{"formula": "SmFeB2Pd2Ru4", "sg": "P6/mmm", "xc": "ML-r2SCAN", "remark": "probably metallic, and in good metals electrons carry most of the heat", "κ_min [W/m·K]": 1.12}
{"formula": "Ag4MgFe2Ni", "sg": "Imma", "xc": "ML-r2SCAN", "magnitude of the spin polarisation P at the Fermi energy [%]": 24.2}